1L PtSe₂ supported on PtTe was studied in ML-r²SCAN+rVV10, where its energy per unit area to separate the interface into unrelaxed slabs equals 0.35 J/m^2.